At the ML-r2SCAN meta-GGA level, Ti₂NbCdGa₆B₅ in #6 shows an unscreened plasma frequency of 3.84 eV.

According to ML-r2SCAN meta-GGA, Ni₁₅Cu in #221 has an unscreened plasma frequency of 6.28 eV.

At the ML-r2SCAN meta-GGA level, Ir₅MgAl₆ in #71 shows an unscreened plasma frequency of 4.09 eV.

At the ML-r2SCAN meta-GGA level, Cu₈Se₃S₃ in #166 shows an unscreened plasma frequency of 2.31 eV.

According to ML-r2SCAN meta-GGA, La₃Al₈BIr₂Pt in #123 has an unscreened plasma frequency of 3.35 eV.

According to ML-r2SCAN meta-GGA, ScCo3Zn4 in Pmmm has an unscreened plasma frequency of 2.76 eV.

At the ML-r2SCAN meta-GGA level, Ca₇Rh₃ in #186 shows an unscreened plasma frequency of 2.13 eV.

At the ML-r²SCAN+rVV10 level, Ca₃PdAs₄ in #71 shows an unscreened plasma frequency of 2.08 eV.